Estimated by a model fitted to DFT

surrogate HSE06 predicts that B on Hf's site next to Ba on Hf's site in monoclinic HfO2 (P21/c) (remark: shallow levels aren't counted) has an ε(3-/-) − E_v of 2.29 eV.
estimated HSE06 gives the Ag_Si-Be_Si complex in diamond cubic silicon (remark: shallow levels aren't counted) an ε(-/0) − E_v of 0.27 eV.
estimated HSE06 predicts that the N_O-O_i complex in alpha-quartz silicon dioxide (remark: shallow levels aren't counted) has an ε(+/2+) − E_v of 0.43 eV.
ML-HSE06 predicts that the v_C-Na_i complex in 3C-silicon carbide (remark: shallow levels aren't counted) has an ε(+/2+) − E_v of 1.22 eV.